formula	space group	method	atomization energy per atom with SOC [eV/atom]
Ba₅Rh₂Ge	I4/mcm, No. 140	ML-r2SCAN	3.44
AlBi3Ir3OsO16	P2/m	ML-r2SCAN	4.60